Surrogate-model predictions for materials that may not exist.

A neutral Si monovacancy in hexagonal YSi2 (Si-rich) was studied in ML-r²SCAN, where its formation energy equals -0.5 eV.

Within ML-r²SCAN, a neutral Pd monovacancy in Y5Pd2Mg4 in P3m1 (Pd-rich) is found to have a formation energy of 2.2 eV.

Within ML-r²SCAN, a neutral Bi monovacancy in Ra6Bi2O11 in P1 (Bi-rich) is found to have a formation energy of 6.6 eV.

Within ML-r²SCAN, a neutral Ge monovacancy in GeS2 in C2/c (Ge-rich) is found to have a formation energy of 2.6 eV.

Within ML-r2SCAN+rVV10, a neutral Cd monovacancy in CsYCd2Te4 in C2/m (Cd-rich) is found to have a formation energy of 2.1 eV.

Within ML-r2SCAN+rVV10, a neutral Ga monovacancy in AgCuGaBS4 in Pc (Ga-rich) is found to have a formation energy of 3.5 eV.

Within ML-r2SCAN+rVV10, a neutral Be monovacancy in Be2Si2As3P in C2 (Be-rich) is found to have a formation energy of 3.2 eV.

A neutral Pt monovacancy in ZnPtSi in Pnma (Pt-rich) was studied in ML-r²SCAN, where its formation energy equals 2.3 eV.

A neutral Sr monovacancy in Sr3Ti2B6O16 in P-1 (Sr-rich) was studied in ML-r²SCAN, where its formation energy equals 11.0 eV.

Within ML-r²SCAN, a neutral Fe monovacancy in FeAsSb in Pnma (Fe-rich) is found to have a formation energy of 0.7 eV.

Within ML-r2SCAN+rVV10, a neutral S monovacancy in CdIn2S4 in I-4 (S-rich) is found to have a formation energy of 2.3 eV.

A neutral N monovacancy in La2Cr3N5 in R-3m (N-rich) was studied in ML-r²SCAN, where its formation energy equals 1.6 eV.